Estimates from a network trained on simulations for known or invented materials (not simulated directly)

With ML-DFT (r2SCAN), we obtain for Cr2 K1 Te4 [Pm, #6] a magnon bandwidth of 112 meV.

With ML-r2SCAN with HSE06 band edges, we obtain for the Si (110)–RhAs interface (remark: this method failed a lab check) a p-type barrier height of 0.53 eV.

Calculations on Ag1 As1 Ba1 [P4/nmm, #129] with ML-DFT (r2SCAN) yield a hole effective mass along the c axis of 1.45 mₑ.

With ML-DFT (r2SCAN), we obtain for Mn4 Pt1 Zn7 [P-3m1, #164] an elastic stiffness C44 of 40.7 GPa.

With ML-DFT (r2SCAN), we obtain for Al5 Ga2 Sn3 Y5 [Cmcm, #63] a ħω_p (intraband, unscreened) of 2.89 eV.

With ML-DFT (r2SCAN), we obtain for Bi1 N2 S1 Sc4 [P-6m2, #187] a density of states at the Fermi energy of 0.465 per eV per atom.

Calculations on Fe1 In1 O6 Sc2 [R-3, #148] (temp. 300 K) with ML-r2SCAN+U yield a percentage contribution of four-phonon processes to the scattering of heat-carrying phonons of 4.19.

Calculations on Co1 O8 Te3 Zn1 [C2, #5] with ML-r2SCAN+U yield a hole DOS mass mdh of 8.0 mₑ.